# Approximate values from a learned model for possibly hypothetical materials (not calculations)

compound & space group & system & theory & change in total magnetization [Bohr magnetons] \\
\hline
MgCaAs & P2$_1$3, No. 198 & neutral $\mathrm{V_{Ca}}$ defect, calcium chemical potential at its upper limit & ML-r²SCAN+rVV10 & -0.35 \\
Co$_2$YAsN & Cmcm, No. 63 & neutral $\mathrm{V_{Y}}$ defect, yttrium chemical potential at its upper limit & ML-r2SCAN & 0.01 \\
Ca$_6$NbGe$_6$ & P6/mmm, No. 191 & neutral $\mathrm{V_{Ge}}$ defect, germanium chemical potential at its upper limit & ML-r2SCAN & 0.01 \\
Ga$_6$RbGe & R-3m, No. 166 & neutral $\mathrm{V_{Rb}}$ defect, rubidium chemical potential at its upper limit & ML-r2SCAN & 0.00 \\
Se$_4$H$_8$Y$_2$O$_3$ & P2$_1$/c, No. 14 & neutral $\mathrm{V_{O}}$ defect, oxygen chemical potential at its upper limit & ML-r²SCAN+rVV10 & 0.00 \\
Sc$_2$O$_3$ (scandia) & Pbcn, No. 60 & neutral $\mathrm{V_{Sc}}$ defect, scandium chemical potential at its upper limit & ML-r2SCAN & 1.05 \\
Ba$_2$Ge & Pnma, No. 62 & neutral $\mathrm{V_{Ba}}$ defect, barium chemical potential at its upper limit & ML-r2SCAN & 0.00 \\
Fe$_2$P$_3$O$_{10}$Cl & Pmn2$_1$, No. 31 & neutral $\mathrm{V_{P}}$ defect, phosphorus chemical potential at its upper limit & ML-r2SCAN & 1.02 \\
BaHI (barium hydride iodide) & P4/nmm, No. 129 & neutral $\mathrm{V_{I}}$ defect, iodine chemical potential at its upper limit & ML-r²SCAN+rVV10 & 0.98 \\
Y$_3$GeN & Cmcm, No. 63 & neutral $\mathrm{V_{Ge}}$ defect, germanium chemical potential at its upper limit & ML-r2SCAN & 0.00 \\
BeLa$_2$GeO$_6$ & P2$_1$/c, No. 14 & neutral $\mathrm{V_{La}}$ defect, lanthanum chemical potential at its upper limit & ML-r2SCAN & 1.10 \\
Cu$_3$NiO$_9$P$_2$ & P2$_1$/c, No. 14 & neutral $\mathrm{V_{Ni}}$ defect, nickel chemical potential at its upper limit & ML-r²SCAN+U & 2.17 \\
CuAlTe2 & I-42d & neutral Te vacancy, Te-rich & ML-r²SCAN+rVV10 & -0.01 \\
Zn$_3$RuSr$_3$ & C2/m, No. 12 & neutral $\mathrm{V_{Zn}}$ defect, zinc chemical potential at its upper limit & ML-r2SCAN & 0.00 \\
Al$_2$SiO$_5$ & P-1, No. 2 & neutral $\mathrm{V_{Al}}$ defect, aluminum chemical potential at its upper limit & ML-r2SCAN & 2.50 \\
Nb$_4$C$_3$S & Pm-3m, No. 221 & neutral $\mathrm{V_{C}}$ defect, carbon chemical potential at its upper limit & ML-r2SCAN & 0.00 \\
VWRh6 & P4/mmm & neutral W vacancy, W-rich & ML-r2SCAN & 0.01 \\
InAgZrMg & Pmmm, No. 47 & neutral $\mathrm{V_{In}}$ defect, indium chemical potential at its upper limit & ML-r2SCAN & 0.01 \\
V$_6$Zn$_4$SeN$_{12}$ & I-43m, No. 217 & neutral $\mathrm{v_{Zn}}$ defect, zinc chemical potential at its upper limit & ML-r2SCAN & 0.27 \\
NiGe4 & R-3m & neutral Ni vacancy, Ni-rich & ML-r2SCAN & 0.00 \\
Ba2CoSiGe3 & P4/nmm & neutral Si vacancy, Si-rich & ML-r²SCAN+rVV10 & 0.00 \\
Au$_3$Pd$_4$NiSc$_8$C$_4$ & P3m1, No. 156 & neutral $\mathrm{V_{C}}$ defect, carbon chemical potential at its upper limit & ML-r2SCAN & 0.01 \\
ZnS (zinc sulphide) & F-43m, No. 216 & neutral $\mathrm{V_{S}}$ defect, sulfur chemical potential at its upper limit & ML-r2SCAN & 0.00 \\
Hf$_2$Se$_3$S & P3m1, No. 156 & neutral $\mathrm{V_{Se}}$ defect, selenium chemical potential at its upper limit & ML-r²SCAN+rVV10 & 0.00 \\
Ga$_3$Ca$_5$O$_{12}$ & P-62m, No. 189 & neutral $\mathrm{V_{O}}$ defect, oxygen chemical potential at its upper limit & ML-r2SCAN & -0.25 \\
Al$_6$Zn$_4$O$_{13}$ & I-43m, No. 217 & neutral $\mathrm{V_{O}}$ defect, oxygen chemical potential at its upper limit & ML-r2SCAN & 0.00 \\
ScIrGa2 & Cmcm & neutral Sc vacancy, Sc-rich & ML-r2SCAN & -0.01 \\
AlCu$_5$Pd$_4$ & R-3m, No. 166 & neutral $\mathrm{V_{Cu}}$ defect, copper chemical potential at its upper limit & ML-r2SCAN & 0.00 \\
In$_2$Ti$_4$N & I4$_1$/amd, No. 141 & neutral $\mathrm{V_{N}}$ defect, nitrogen chemical potential at its upper limit & ML-r2SCAN & 0.02 \\
MgFe$_3$O$_{13}$P$_3$ & P2$_1$/m, No. 11 & neutral $\mathrm{V_{O}}$ defect, oxygen chemical potential at its upper limit & ML-r²SCAN+U & 0.00 \\
Y5Rh2Zn4 & Pbam & neutral Zn vacancy, Zn-rich & ML-r2SCAN & 0.00 \\
Ta$_5$Y$_6$C$_{11}$ & R-3m, No. 166 & neutral $\mathrm{V_{C}}$ defect, carbon chemical potential at its upper limit & ML-r2SCAN & -0.01 \\